Output of a DFT surrogate (not first-principles results)

We ran ML-r2SCAN+rVV10 on amorphous Hf71Te15La10Nb4 oxide (remark: a learned potential made the glass) and found that its formation energy per atom (E_form) is -3.31 eV/atom.
We ran ML-PBEsol+U on As2BaNiO7 [P21/c] and found that its static k value is 8.9.
When C18H15Cl6PO5 [P2/c] is calculated with ML-r2SCAN+rVV10, the electron band mass is 8.1 mₑ.
When a-Al2O3–Y2O3–SiO2–HfO2 (28.5 mol% Al2O3, 17.5 mol% Y2O3, 32.1 mol% SiO2, 21.9 mol% HfO2) is calculated with ML-r2SCAN+rVV10 (remark: a learned potential made the glass), the formation energy per atom (E_form) is -3.41 eV/atom.
We ran ML-r²SCAN on the (001) surface of Ho2Fe2Ge2N [Pm] and found that its r²SCAN adsorption energy of CH3 is 0.09 eV.
We ran ML-r²SCAN on lanthanum dialuminide [C2/c] and found that its Drude plasma frequency is 3.30 eV.
We ran ML-r2SCAN+rVV10 with HSE06 band edges on the hcp Er(10-11)/tetragonal ThOS(001) interface (remark: this method failed a lab check; 4f levels left out) and found that its n-SBH is -0.40 eV.
When SrZnAl3 [I4mm] is calculated with ML-r²SCAN, the B0 is 61 GPa.
We ran ML-r2SCAN+rVV10 on a-Nb2O5–WO3–SiO2 (40.8 mol% Nb2O5, 39.4 mol% WO3, 19.7 mol% SiO2) (remark: a learned potential made the glass) and found that its tensile modulus is 46.8 GPa.
We ran ML-r²SCAN on Nb7Si10Ti9 [P-1] and found that its B0 is 173 GPa.
We ran ML-r²SCAN on Mg and Ga on each other's sites in Ga7MgN8 [Fm-3m] (charge: 0) and found that its E_f (close antisite pair) is -0.58 eV.
We ran an ML model of the study of a defect (r2SCAN+rVV10, against HSE06's band edges) on a Te-site vacancy in Al4As8MgSe4Te [Cmm2] (remark: further charges may be stable) and found that its defect formation energy for a midgap Fermi level, minimized over the allowed atomic chemical potentials is 1.85 eV.